- film of lutetium diboride on aluminum phosphide (001): ML-DFT (r2SCAN) interface energy 1.0 J/m²
- rhombohedral Ni17Mo17O32 (space group R3m, No. 160): ML-hybrid DFT (HSE06) electronic permittivity 9
- monoclinic SnC2H6F2(001) (space group P2_1/c, No. 14), from the bulk band edges: ML-DFT (r2SCAN) ionization energy 6.3 eV
- tetragonal LiAgRe2O8 (space group I-4, No. 82): ML-DFT (r2SCAN) formation energy -1.7 eV per atom
- orthorhombic ordered In0.5Ga0.5N (space group Pmc2_1, No. 26), Fe substituting for In: ML-r2SCAN with HSE06 band edges (remark: further charges may be stable) transition level above valence band (+1/0) 0.5 eV
- monoclinic Li3Pb5ThF17 (space group Pm, No. 6): ML-DFT (r2SCAN) shear modulus 24 GPa
- amorphous 56.8SiO2-13Sc2O3-24.9TiO2-5.3Al2O3 (mol%): ML-r2SCAN+rVV10 (remark: a learned potential made the glass) density 2.9 g/cm³
- K2Cd3GeAs4 (space group R3m), (10-11) surface: ML-DFT (r2SCAN) surface energy 0.3 J/m²